Surrogate-model predictions

Fm-3m Rb2TeCl6(110) on I-42d CuAlS2(110) was studied in ML-estimated r2SCAN+rVV10, where its work of interfacial separation equals 0.44 J/m².
Within ML-estimated r2SCAN+rVV10, Fm-3m TiC(100) on P63/mmc TiSe(10-10) is found to have a work of interfacial separation of 0.98 J/m².
Within ML-estimated r2SCAN+rVV10, the niobium(110)/niobium-germanium(110) interface is found to have a work of interfacial separation of 4.2 J/m².
Within ML-estimated r2SCAN+rVV10, the silver aluminum telluride (110)/tellurium trioxide (11$\bar{2}$0) interface is found to have a work of interfacial separation of 2.28 J/m².
Within ML-estimated r2SCAN+rVV10, the Hf$_3$Te$_2$(001)/LiZn(111) interface is found to have a work of interfacial separation of 0.68 J/m².
the sodium yttrium sulfide (0001)/potassium aurate (001) interface was studied in ML-estimated r2SCAN+rVV10, where its work of interfacial separation equals 0.89 J/m².
the cubic niobium nitride (100)/Hf$_5$Ge$_3$(10$\bar{1}$0) interface was studied in ML-estimated r2SCAN+rVV10, where its work of interfacial separation equals 3.37 J/m².
Within ML-estimated r2SCAN+rVV10, the barium hexafluorostannate (01$\bar{1}$2)/antimony triiodide (10$\bar{1}$1) interface is found to have a work of interfacial separation of 0.25 J/m².
Within ML-estimated r2SCAN+rVV10, the TiIr$_3$(110)/copper indium sulfide (110) interface (remark: this method failed a lab check: work of separation) is found to have a work of interfacial separation of 2.85 J/m².
P4/nmm Ta2Se(001) on Fm-3m HfC(100) was studied in ML-estimated r2SCAN+rVV10, where its work of interfacial separation equals 0.91 J/m².
the VRh$_3$(100)/trinickel silicide (100) interface was studied in ML-estimated r2SCAN+rVV10, where its work of interfacial separation equals 5.19 J/m².
the tantalum nitride (10$\bar{1}$0) [P$\bar{6}$m2]/Cu$_2$SnTe$_3$(010) interface was studied in ML-estimated r2SCAN+rVV10, where its work of interfacial separation equals 0.51 J/m².